Calculated results with some random noise added

## anatase TiO2, substitutional Nb on the Ti sublattice paired with a vacancy on the O site
approximate HSE06 results
binding energy (Fermi level at mid-gap): -0.41 eV

## silicon, As-on-Si substitution and Pt at a site normally held by Si side by side
approximate HSE06 results
binding energy in the neutral charge state: 1.22 eV

## HfZrO4 [Pc], Ga_Hf-N_O complex, an ordered alloy
approximate HSE06 results
remark: Ga_Hf–N_O(+6) may not be converged; Ga_Hf–N_O(+4) has rearranged away from the named sites
+6/+4 ionization level above the VBM: 0.53 eV

## monoclinic HfO2, Sr_Hf-Zr_Hf complex
approximate HSE06 results
depth of the -1/-2 level below the CBM: 4.67 eV

## BN [F-43m], B vacancy with substitutional C on the B site as its nearest neighbour
approximate HSE06 results
association energy for C_B(+1) + v_B(-1) → C_B–v_B(0): 1.49 eV

## AlAs, interstitial Cr atom with charge +1, zinc-blende, unpaired electrons: 5
approximate r2SCAN results
activation energy for migration (in all three dimensions): 0.41 eV

## zinc-blende ZnSe, vacancy of Zn next to interstitial H
approximate HSE06 results
remark: the host may rearrange around v_Zn–H_i(+1)
energy of the +1/-1 transition above the valence band top: 0.53 eV

## β-Ga2O3, first-neighbour pair formed by the Fe_Ga substitutional defect and Be at a site normally held by Ga
approximate HSE06 results
binding energy when E_F lies at the host's own trapped hole's level: 0.17 eV

## 2H-MoS2, vacant Mo site adjacent to Ti at a site normally held by Mo
approximate HSE06 results
transition level above valence band (-1/-2): 0.71 eV

## zinc-blende GaAs, substitutional Cu on the Ga sublattice
approximate HSE06 results
0/-1 thermodynamic level (from VBM): 0.19 eV

## zinc-blende CdTe, substitutional P on the Te site as a nearest neighbour of a vacancy left by a missing Te atom
approximate HSE06 results
fixed-charge binding energy (q = +1): 0.58 eV

## α-Al2O3 [R-3c], Zn on the Al site beside a C_O substitution
approximate HSE06 results
remark: C_O–Zn_Al(-3) has rearranged away from the named sites
binding energy at E_F = the conduction band's bottom: -0.51 eV

## zinc-blende ZnTe, nearest-neighbor pair of P replacing a Te atom and a Cl atom occupying a Te site
approximate HSE06 results
remark: the host may rearrange around Cl_Te–P_Te(-2); the host may rearrange around Cl_Te(-1)
binding energy of the complex formed via Cl_Te(-1) + P_Te(-1) → Cl_Te–P_Te(-2): 0.04 eV

## monoclinic ZrO2, Si on Zr's site next to Si on Zr's site
approximate HSE06 results
binding energy (positive if they attract) (Si_Zr(0) + Si_Zr(0) → Si_Zr–Si_Zr(0)): 0.85 eV

## C, Sn in interstitial configuration with charge +2, diamond-cubic
approximate HSE06 results
remark: r2SCAN's barrier changed by -0.55 eV from the smaller supercell to the larger, so it may not be converged in the cell's size; In r2SCAN a form with the displaced host atom further from the guest, or the host further rearranged, lies up to 0.5 eV below the lowest compact form
migration barrier (in all three dimensions): 4.67 eV

## Nb [Im-3m], vacancy-mediated Ag diffusion, bcc, on Nb's site, paired with a vacancy of Nb
approximate r2SCAN results
migration barrier (in all three dimensions): 0.81 eV

## bixbyite Sc2O3, nearest-neighbor pair of a missing O atom and Zr on the Sc site
approximate HSE06 results
binding energy (positive if they attract) (Zr_Sc(0) + v_O(0) → Zr_Sc–v_O(0)): 0.4 eV

## 4H-SiC, carbon replacing a silicon atom next to an extra, interstitial nitrogen atom
approximate HSE06 results
remark: the host may rearrange around C_Si–N_i(+3); C_Si–N_i can rearrange into a lower defect; N_i can rearrange into a lower defect
energy released by the reaction C_Si(0) + N_i(+2) + h⁺ → C_Si–N_i(+3): 3.48 eV

## wurtzite GaN [P63mc], Fe_Ga substitutional defect as a nearest neighbour of the C_Ga substitutional defect
approximate HSE06 results
binding energy with the Fermi level at the valence band's top: 0.14 eV

## CuAu-type InGaAs2, complex of Si in place of one In atom and a vacancy on the In site, an ordered alloy
approximate HSE06 results
remark: v_In can rearrange into a lower defect
defect-pair binding energy for Si_In(+1) + v_In(-2) → Si_In–v_In(-1): 0.72 eV

## bixbyite In2O3, Al_In-Mo_In complex
approximate HSE06 results
binding energy for E_F pinned at mid-gap: 0.07 eV

## wurtzite AlN, titanium replacing an aluminum atom beside scandium substituting for aluminum
approximate HSE06 results
binding energy (positive if they attract) (Sc_Al(0) + Ti_Al(+1) → Sc_Al–Ti_Al(+1)): -0.36 eV

## α-quartz SiO2, nearest-neighbour pair of Sn at a site normally held by Si and Mg at a site normally held by Si
approximate HSE06 results
remark: the host may rearrange around Mg_Si–Sn_Si(+2); the host may rearrange around Mg_Si(+1); a lower state of Mg_Si(+1) may be missing
binding energy (positive if they attract) (Mg_Si(+1) + Sn_Si(0) + h⁺ → Mg_Si–Sn_Si(+2)): 0.53 eV

## rutile SnO2 [P42/mnm], N on O's site next to Zn on Sn's site
approximate HSE06 results
remark: N_O–Zn_Sn(+5) may not be converged; N_O(+4) may not be converged; the host may rearrange around N_O(+4)
association energy for N_O(+4) + Zn_Sn(+1) → N_O–Zn_Sn(+5): 5.22 eV

## GeO2 [P3121], Hf on interstitial sites with charge +4, α-quartz
approximate HSE06 results
kinetic barrier to long-range diffusion (along [0 0 1]): 1.47 eV

## bulk 2H-WS2, +1 state of N_S + V_S complex
approximate r2SCAN results
activation energy for migration (within the (0 0 1) plane): 3.11 eV

## β-Si3N4, P on Si's site
approximate HSE06 results
position of the +1/-1 level above the VBM: 4.18 eV

## 2H-WSe2, 1NN complex of substitutional Ta on the W site with the Se vacancy
approximate HSE06 results
binding energy for E_F pinned at the valence band's top: -0.04 eV

## litharge-type SnO, 1NN complex of Y on the Sn sublattice with a vacant O site
approximate HSE06 results
remark: Y_Sn–v_O(+3) has rearranged away from the named sites; Y_Sn–v_O(+1) has rearranged away from the named sites
ε(+3/+1) − E_V: 0.35 eV

## Ni [Fm-3m], Ni-site Ti with an adjacent Ni vacancy, fcc
approximate r2SCAN results
kinetic barrier to long-range diffusion (in all three dimensions): 0.74 eV

## rhombohedral LaAlO3 [R-3c], Hf_Al-V_Al pair
approximate HSE06 results
remark: the host may rearrange around Hf_Al–v_Al(+2); the host may rearrange around v_Al(+1)
energy lowering upon pairing, Hf_Al(+1) + v_Al(+1) → Hf_Al–v_Al(+2): 0.21 eV

## SiGe [F-43m], migration of interstitial manganese, ordered zinc-blende, charge +1, unpaired electrons: 4
approximate r2SCAN results
energy barrier for diffusion (excluding formation) (in all three dimensions): 0.86 eV